These calculated values have been blurred a little, so none is exact.

With exchange and correlation described by approximate HSE06 + spin-orbit coupling, the electron barrier from the first layer into the second for the InxGa1−xSb (x = 0.9375)/In0.6875Al0.3125P0.1875Sb0.8125 heterojunction, pseudomorphic on In0.9375Ga0.0625Sb(001) is about 0.17 eV.
In this work, the transition level above valence band (+1/0) for Y on Hf's site next to interstitial H in HfZrO4 (Pc, an ordered alloy) at the approximate DFT (r2SCAN) level is about 0.00 eV.
Q: What is the approximate hybrid DFT (HSE06) migration barrier (in all three dimensions) for Ca migration by the interstitial mechanism in TiO2 (I41/amd, anatase, charge +2)? A: 1.25 eV.
Result for Cu as an interstitial at the interface of Si0.5Ge0.5 on Ge(001) (0.78×10¹⁴ per cm²) (remark: another sort of site lies lower; the alloy is an ordered stand-in), approximate DFT (r2SCAN) level, segregation energy (from the interior of Ge): about -0.43 eV.
Property: segregation energy from the bulk; system: As substituting for Ge in plane 5 (site 3, 3 Ge and 1 Si neighbors) at the a-Ti0.50(Si,Ge)0.50/Si0.5Ge0.5 interface, sample 9; approximate HSE06 + spin-orbit coupling value: 0.09 eV.
The entry for Si migration by the interstitial mechanism in HfO2 (Pca21, polar orthorhombic, charge +4) records the approximate DFT (r2SCAN) upper bound on the migration barrier (in all three dimensions) as 3.6 eV.
As for Zn3Mo2O9 (001) (P21/m) on top of RuAl2 (001) (Fddd), the work of separation with approximate r2SCAN+rVV10 comes out at about 1.09 J/m².
Note that the approximate r2SCAN+rVV10 unrelaxed work of separation for the single-layer MoSi2N4/Ta (111) interface is about 0.7 J/m².
Within the approximate HSE06 + spin-orbit coupling approximation, the electron barrier from the first layer into the second for AlAs0.9375P0.0625/Al0.6875Ga0.3125As on GaAs(110) takes the value 0.22 eV.
If approximate DFT (r2SCAN) is used for Co migration by the interstitial mechanism in InP (F-43m, zinc-blende, charge +1, unpaired electrons: 2) (remark: The search reached its limit of time before it had tried every likely hop, so a lower path is likelier than usual), the resulting migration barrier (in all three dimensions) is 0.37 eV.
With exchange and correlation described by approximate DFT (r2SCAN), the migration barrier (along [0 1 0]) for migration of the Ga interstitial in YF3 (Pnma, orthorhombic, 3+ charge state) is 2.0 eV.
Entry for the chlorine interstitial at the interface between Al0.5Ga0.5As and the GaAs(001) substrate (1.56×10¹⁴ atoms/cm²): approximate hybrid DFT (HSE06) shift of the band offsets (Al0.5Ga0.5As less GaAs) = about 0.1 eV.
The short answer is that the approximate hybrid DFT (HSE06) binding energy (positive if they attract) (between neutral defects) for Se on P's site next to Se on P's site in zinc-blende InP (F-43m) is about -0.34 eV.
The approximate r2SCAN+rVV10 with HSE06 band edges prediction for the hole barrier from the lower sheet into the upper of BiOCl on GeBi2Te4 (remark: this method failed a lab check: barrier for holes) is about 2.82 eV.
Entry for the B-doped a-Ti0.50Si0.50/Si contact (sample 14, dopant on Si site 1 in plane 2, with 4 Si neighbors): approximate r2SCAN (VASP, relaxed) shift of the electron barrier = about 0.20 eV.
Estimated metastable transition level below conduction band (+2/+1) for C on O's site next to Ti on Hf's site in HfZrO4 (Pc, an ordered alloy) (approximate hybrid DFT (HSE06)): about 1.49 eV.
The approximate DFT (r2SCAN) result for the migration barrier (in all three dimensions) of migration of the Br interstitial in MgO (Fm-3m, rock-salt, 1- charge state) is about 1.78 eV.
